ML-r2SCAN predicts that LiMgInSe₃ [Cc, monoclinic] has an electronic permittivity by r2SCAN of 4.94. ML-r2SCAN predicts that Na₆Bi₁₆Te₆O₂₁ [Pc, monoclinic] has an electronic permittivity by r2SCAN of 7.64. ML-HSE06 gives Pd₂Sc₂O₇ [Fd3̄m, cubic] an electronic permittivity of 7.00. ML-HSE06 predicts that ZrFeS₆ [Pm, monoclinic] has an electronic permittivity of 7.82. ML-HSE06 gives Li4Fe3Ag2F12 [C2221] an electronic permittivity of 2.44. ML-r2SCAN predicts that holmium orthotantalate [C2, monoclinic] has an electronic permittivity of 4.47. ML-r2SCAN gives rubidium calcium trifluoride [P6₃/mmc, hexagonal] an electronic permittivity of 2.04. ML-HSE06, on the structure from r2SCAN+U gives CsNa₂CrO₄ [I4̄2m, tetragonal] an electronic permittivity of 2.81. ML-r2SCAN gives RbVMoS₆ [Pnma, orthorhombic] an electronic permittivity by r2SCAN of 7.73. ML-HSE06 gives K₄Na₂TeO₆ [P2₁/c, monoclinic] an electronic permittivity of 2.71. ML-r2SCAN predicts that Mn₂ZnPbO₆ [I4cm, tetragonal] has an electronic permittivity of 7.53. ML-r2SCAN+U and HSE06 predicts that Mg₃Ni₃PtO₈ [R3̄m, rhombohedral] has an electronic permittivity of 4.03.